K0.5Na0.5Ta0.25Nb0.75O3/Ba0.5Pb0.5Hf0.75Ge0.25O3 on Ba0.5Pb0.5SnO3(001) by an ML model of a dielectric-dependent hybrid + SOC (remark: this method failed a lab check) => hole barrier from the first layer into the second -0.19 eV
β-(In₀.₂₅Ga₀.₇₅)₂O₃/β-Ga₂O₃ on a (010) β-In₀.₅Ga₁.₅O₃ substrate by an ML model of a dielectric-dependent hybrid + SOC (remark: this method failed a lab check) => hole barrier from the first layer into the second -0.05 eV
Ba₀.₅Ca₀.₅Zr₀.₅Hf₀.₅O₃/LaAl₀.₂₅Sc₀.₇₅O₃ on a (001) PrScO₃ substrate by an ML model of a dielectric-dependent hybrid + SOC (remark: this method failed a lab check) => hole barrier from the first layer into the second -0.57 eV
β-Al₀.₅In₀.₂₅Ga₁.₂₅O₃/β-Al₀.₇₅In₀.₂₅GaO₃ on a (010) β-Ga₂O₃ substrate by an ML model of a dielectric-dependent hybrid + SOC (remark: this method failed a lab check) => hole barrier from the first layer into the second 0.08 eV
CaSnO₃/NaTa₀.₅Sb₀.₅O₃ on a (001) LaScO₃ substrate by an ML model of a dielectric-dependent hybrid + SOC (remark: this method failed a lab check) => hole barrier from the first layer into the second -0.28 eV
LaLuO₃/SrZr₀.₅Ge₀.₅O₃ on a (001) LaInO₃ substrate by an ML model of a dielectric-dependent hybrid + SOC (remark: this method failed a lab check) => hole barrier from the first layer into the second 0.66 eV
β-Al₀.₇₅In₀.₅Ga₀.₇₅O₃/β-(In₀.₂₅Ga₀.₇₅)₂O₃ on a (2̄01) β-Al₀.₂₅Lu₁.₇₅O₃ substrate by an ML model of a dielectric-dependent hybrid + SOC (remark: this method failed a lab check) => hole barrier from the first layer into the second -0.01 eV
Ba₀.₅Sr₀.₅TiO₃/YScO₃ on a (001) La₀.₅Bi₀.₅Al₀.₅Sc₀.₅O₃ substrate by an ML model of a dielectric-dependent hybrid + SOC (remark: this method failed a lab check) => hole barrier from the first layer into the second 0.30 eV
CaSn₀.₅Ti₀.₅O₃/YInO₃ on a (001) SrTiO₃ substrate by an ML model of a dielectric-dependent hybrid + SOC (remark: this method failed a lab check) => hole barrier from the first layer into the second -0.67 eV
BiYO₃/KNbO₃ on a (001) PbTiO₃ substrate by an ML model of a dielectric-dependent hybrid + SOC (remark: this method failed a lab check) => hole barrier from the first layer into the second 1.06 eV
LaGaO₃/SrHfO₃ on a (001) GdScO₃ substrate by an ML model of a dielectric-dependent hybrid + SOC (remark: this method failed a lab check) => hole barrier from the first layer into the second 0.47 eV
LaAl0.5Sc0.5O3/KTaO3 on KTaO3(001) by an ML model of a dielectric-dependent hybrid + SOC (remark: this method failed a lab check) => hole barrier from the first layer into the second 0.05 eV
Ca₀.₅Pb₀.₅HfO₃/CaHfO₃ on a (001) LaScO₃ substrate by an ML model of a dielectric-dependent hybrid + SOC (remark: this method failed a lab check) => hole barrier from the first layer into the second 1.41 eV
LaAl₀.₂₅Y₀.₇₅O₃/KSbO₃ on a (001) LaGa₀.₂₅In₀.₇₅O₃ substrate by an ML model of a dielectric-dependent hybrid + SOC (remark: this method failed a lab check) => hole barrier from the first layer into the second 0.16 eV
β-Al1.25Ga0.75O3/β-Al0.5In0.25Ga1.25O3 on β-Al0.75In0.25GaO3(−201) by an ML model of a dielectric-dependent hybrid + SOC (remark: this method failed a lab check) => hole barrier from the first layer into the second -0.43 eV
SrHf₀.₅Sn₀.₅O₃/PbSnO₃ on a (001) Ba₀.₅Pb₀.₅SnO₃ substrate by an ML model of a dielectric-dependent hybrid + SOC (remark: this method failed a lab check) => hole barrier from the first layer into the second -1.09 eV
LaAlO₃/YAlO₃ on a (001) SrHfTe₃ substrate by an ML model of a dielectric-dependent hybrid + SOC (remark: this method failed a lab check) => hole barrier from the first layer into the second 0.25 eV
K₀.₅Na₀.₅Nb₀.₅Sb₀.₅O₃/SrHfO₃ on a (001) CaSnO₃ substrate by an ML model of a dielectric-dependent hybrid + SOC (remark: this method failed a lab check) => hole barrier from the first layer into the second -0.12 eV
K₀.₅Ag₀.₅Ta₀.₅Nb₀.₅O₃/BaHf₀.₇₅Sn₀.₂₅O₃ on a (001) Ba₀.₅Pb₀.₅TiO₃ substrate by an ML model of a dielectric-dependent hybrid + SOC (remark: this method failed a lab check) => hole barrier from the first layer into the second 0.64 eV
PbGeO3/CaTiO3 on NdGaO3(001) by an ML model of a dielectric-dependent hybrid + SOC (remark: this method failed a lab check) => hole barrier from the first layer into the second 0.79 eV
PbZr₀.₇₅Sn₀.₂₅O₃/BaTiO₃ on a (001) PrScO₃ substrate by an ML model of a dielectric-dependent hybrid + SOC (remark: this method failed a lab check) => hole barrier from the first layer into the second 0.45 eV
Ba₀.₅Sr₀.₅TiO₃/NaSbO₃ on a (001) SrTiO₃ substrate by an ML model of a dielectric-dependent hybrid + SOC (remark: this method failed a lab check) => hole barrier from the first layer into the second 1.12 eV
BaHf₀.₅Ge₀.₅O₃/SrZrO₃ on a (001) KTaO₃ substrate by an ML model of a dielectric-dependent hybrid + SOC (remark: this method failed a lab check) => hole barrier from the first layer into the second 0.18 eV
Y0.5Bi0.5Al0.25In0.75O3/Sr0.5Ca0.5TiO3 on La0.5Bi0.5Al0.5Sc0.5O3(001) by an ML model of a dielectric-dependent hybrid + SOC (remark: this method failed a lab check) => hole barrier from the first layer into the second 0.91 eV